Surrogate-model predictions

crystal; functional; remark; work of separation [J/m²]
Hf(0001) (P63/mmc) on a RuAl2(001) (Fddd) substrate; ML-r²SCAN+rVV10; this method failed a lab check: work of separation; 3.92
Cu(110) (Fm-3m) on a ThCl4(101) (I41/amd) substrate; ML-r²SCAN+rVV10; this method failed a lab check: work of separation; 0.54
TiB2(10-11) (P6/mmm) on a Co2FeSi(100) (Fm-3m) substrate; ML-r²SCAN+rVV10; -; 4.38
Ca(100) (Fm-3m) on a CrB4(001) (Pnnm) substrate; ML-r²SCAN+rVV10; -; 2.34
LaPt2(100) (Fd-3m) on a Ga(001) (Cmce) substrate; ML-r²SCAN+rVV10; -; 2.41
CuAu(101) (P4/mmm) on a Gd2BiO2(103) (I4/mmm) substrate; ML-r²SCAN+rVV10; -; 1.41
Ir(001) on top of Ta-terminated Ta2AlC(0001) (211 MAX structure); ML-r²SCAN+rVV10; this method has passed no lab check, and failed one on pairs that react; 7.14
V8N(100) (P42/mnm) on a CoGa3(001) (P42/mnm) substrate; ML-r²SCAN+rVV10; -; 3.94
P4/mmm FePd(101) on R-3m Pt2Te3(0001); ML-r²SCAN+rVV10; -; 1.47
Bi(0001) on RhSi(001) (FeSi structure); ML-r²SCAN+rVV10; this method has passed no lab check, and failed one on pairs that react; 0.97
NiAl(110) on Bi2O3(−101) (bismite structure); ML-r²SCAN+rVV10; this method failed a lab check: a work of adhesion's change between two substrates; 1.06
ScPt(111) (Pm-3m) on a RuO2(101) (P42/mnm) substrate; ML-r²SCAN+rVV10; -; 4.04
LaBi(100) (Fm-3m) on a ZrTe2(0001) (P-3m1) substrate; ML-r²SCAN+rVV10; -; 0.61
Fe3Si(111) (Fm-3m) on a RbSmS2(0001) (R-3m) substrate; ML-r²SCAN+rVV10; this method failed a lab check: work of separation; 0.34
FeCo(110) (Pm-3m) on a Ta2Si(211) (I4/mcm) substrate; ML-r²SCAN+rVV10; -; 4.46
Pt(001) on top of Ta-terminated TaN(0001) (ε-TaN structure); ML-r²SCAN+rVV10; this method has passed no lab check, and failed one on pairs that react; 6.44
Fm-3m Al(100) on Pnma Sr3GeO(010); ML-r²SCAN+rVV10; this method failed a lab check: work of separation; 1.21
CuPd(110) on top of ThO2(111) (fluorite structure); ML-r²SCAN+rVV10; this method failed a lab check: a work of adhesion's change between two substrates; 1.15
As2S3(010) (P21/c) on a Ca3SnO(110) (Pm-3m) substrate; ML-r²SCAN+rVV10; -; 1.34
Co(100) (Fm-3m) on a CdP2(100) (Pna21) substrate; ML-r²SCAN+rVV10; this method failed a lab check: work of separation; 2.57
Ti3AlN(111) (Pm-3m) on a B6P(0001) (R-3m) substrate; ML-r²SCAN+rVV10; this method failed a lab check: work of separation; 4.79
TmIn3(110) (Pm-3m) on a LaTaO4(100) (P21/c) substrate; ML-r²SCAN+rVV10; this method failed a lab check: work of separation; 1.05
NiWO4(120) (P2/c) on a MgNb2O6(100) (Pbcn) substrate; ML-r²SCAN+rVV10; -; 1.57
Pm-3m Sc3InN(111) on P63mc ZnO(10-10); ML-r²SCAN+rVV10; this method failed a lab check: work of separation; 2.78